Approximate values: calculated results with some random noise added.

If you need the transition level above valence band (0/-1) for Ti on Hf's site next to Y on Hf's site in monoclinic HfO2 (P21/c), approximate DFT-r2SCAN gives about -0.2 eV.
In approximate DFT-r2SCAN, the transition level above valence band (0/-1) associated with an oxygen monovacancy adjacent to a substitutional nitrogen impurity at the oxygen site in ordered Hf₀.₅Zr₀.₅O₂ (Pc, an ordered alloy) (remark: a level of N_O–v_O may be missing) is 3.8 eV.
Method: approximate DFT-r2SCAN; property: transition level above valence band (-2/-4); structure: interstitial O next to interstitial O in InGaZnO4 (P2/m, an ordered alloy) (remark: O_i–O_i(-4) may not be converged; at or just beyond a band edge in HSE06); value: about 2.10 eV.
If you need the transition level above valence band (-1/-2) for a gallium monovacancy in beta-Ga₂O₃ (remark: the host may rearrange around v_Ga(-2); v_Ga can rearrange into a lower defect), approximate PBE0 gives 1.98 eV.
Approximate DFT-HSE06 predicts the transition level above valence band (+1/0) for a substitutional zinc impurity at the indium site adjacent to antisite phosphorus on the indium sublattice in InP to be 1.47 eV.
Our approximate DFT-r2SCAN estimate of the transition level above valence band (+2/+1) for a nitrogen monovacancy adjacent to a substitutional scandium impurity at the gallium site in GaN is about -0.02 eV.
For an aluminum monovacancy adjacent to a substitutional carbon impurity at the arsenic site in AlAs (remark: C_As–v_Al can rearrange into a lower defect), the approximate DFT-r2SCAN transition level above valence band (-2/-3) is 1.23 eV.
